ML estimates for materials that may not exist (not first-principles results).

V(Zn)^{×} in K2Zn2C12O12·2H2O (P21/c) (Zn-rich growth conditions) was studied in ML-r2SCAN+rVV10, where its E_f equals 5.8 eV.